Surrogate-model predictions

formula	theory	remark	interfacial work of separation [J/m²]
Pnma TiB(210) on Fm-3m CaTe(100)	ML-r2SCAN+rVV10	this method failed a lab check: work of separation	1.29
Im-3m Ta(100) on Pmmn CrSBr(001)	ML-r2SCAN+rVV10	this method failed a lab check: work of separation	0.85
film of tetragonal NbAs(101) on cubic Rb2Te(111)	ML-r2SCAN+rVV10	this method failed a lab check: work of separation	0.28
film of fcc Cu(100) on Chevrel-phase Mo3Te4(10-11)	ML-r2SCAN+rVV10	-	1.57
film of tetragonal Ta2Ni(110) on tetragonal LiOH(001)	ML-r2SCAN+rVV10	this method failed a lab check: work of separation	1.16
P21/m ZrTe3(001) on P63/mmc Ti(10-10)	ML-r2SCAN+rVV10	-	2.43
film of tetragonal CuAu(101) on rhombohedral SbI3(0001)	ML-r2SCAN+rVV10	this method failed a lab check: work of separation	0.59
film of hexagonal LaCu2(10-10) on ε-GaSe(0001)	ML-r2SCAN+rVV10	this method failed a lab check: work of separation	0.75
film of L12 NbRh3(100) on tetragonal Y2BiO2(101)	ML-r2SCAN+rVV10	-	2.21
film of NaCl-type ThSe(100) on rhombohedral RbLaS2(10-14)	ML-r2SCAN+rVV10	this method failed a lab check: work of separation	0.45
film of rhombohedral La4Ti3O12(10-14) on α-CdP2(100)	ML-r2SCAN+rVV10	-	1.02
P4/nmm PrSF(001) on Cmce Bi2TeO6(010)	ML-r2SCAN+rVV10	-	1.18